Estimates, from a fitted model

For each compound: ML-estimated band gap [eV]; ML-estimated temperature of fusion [K]; ML-estimated thermal conductivity [W m⁻¹ K⁻¹]; ML-estimated highest Raman-active frequency [wavenumbers]
KGeCl2.7I0.3: 3.40 514 0.52 310
Be3P2: 1.56 1981 19.6 680
Pb0.85Sr0.15Se: 0.61 1303 0.87 95
Au3Fe2Ga3Ti3S16: 0.96 1147 1.44 410
EuAg2S4Si: 2.27 1258 0.67 500
ScBa2PO6: 5.08 2126 4.51 870
Sr3AlAs0.18Sb2.82: 0.92 1460 1.04 280
Cs0.05Na0.95I: 5.68 899 1.20 120
SnCuFe3Se7: 0.38 1051 1.47 270
Ag6PBrO5: 2.08 1014 0.69 850
Y2ZnTe4: 0.97 1502 1.37 200
CuGa0.92In0.08Se2: 1.61 1286 4.10 260
Si0.75CrGe0.25S3: 1.31 1236 1.78 570
ReTeSe: 0.80 1631 6.6 280
Nd0.4Cs0.6VP3: 0.41 1487 2.50 490
InCuGeSe1.48S2.52 (I-4): 1.86 1106 1.81 360